RuAl2Sn4 (space group Cmcm); ML-DFT-r2SCAN; ε1 at 633 nm 3
Ti3Ni2Co (space group P4/mmm); ML-DFT-r2SCAN; ε1 at 633 nm 6
Sc4Ni2AgZn (space group R-3m); ML-DFT-r2SCAN; ε1 at 633 nm 1
FeCoRh4Ga2 (space group P42/mmc); ML-DFT-r2SCAN; ε1 at 633 nm 7
ScPt2Si3 (space group C2/m); ML-DFT-r2SCAN; ε1 at 633 nm 7
BaRhTa4 (space group Cmcm); ML-DFT-r2SCAN; ε1 at 633 nm 0
ZrNbMoS5 (space group Cmcm); ML-r2SCAN+rVV10; ε1 at 633 nm 13
BaGa6Sb4 (space group P-6m2); ML-DFT-r2SCAN; ε1 at 633 nm -1
Eu2FeAuC (space group P4/mmm); ML-DFT-r2SCAN; ε1 at 633 nm 2
Gd2Cu7 (space group R-3m); ML-DFT-r2SCAN; ε1 at 633 nm -8
CoNi8Rh4 (space group C2/m); ML-DFT-r2SCAN; ε1 at 633 nm -16
CoSbSe4 (space group P2/m); ML-r2SCAN+rVV10; ε1 at 633 nm 10
SrAlSi2Pt7Rh2 (space group P-1); ML-DFT-r2SCAN; ε1 at 633 nm -3
Ta2GaSi (space group Amm2); ML-DFT-r2SCAN; ε1 at 633 nm 5
LuSc12Hg2S17 (space group Fm-3m); ML-DFT-r2SCAN; ε1 at 633 nm 4
YSc3Fe (space group Pm-3m); ML-DFT-r2SCAN; ε1 at 633 nm 4